{"formula": "MgMnPdF6", "sg": "P4_2nm, no. 102", "xc": "ML-r²SCAN+U", "modulus of rigidity (G) [GPa]": 30.5}
{"formula": "RuO2 (110)/ML WSe2", "xc": "ML-r²SCAN+rVV10", "work of separation without relaxation [J/m2]": 0.42}
{"formula": "spinel HgAl2Se4", "case": "aluminum–mercury anti-site defect pair, charge: 0", "xc": "ML-r²SCAN", "close anti-site pair energy [eV]": 0.47}
{"formula": "LaRh3/F-terminated diamond (111) Schottky contact", "xc": "ML-r²SCAN with HSE06 band edges", "remark": "this method failed a lab check", "electron barrier height [eV]": 0.53}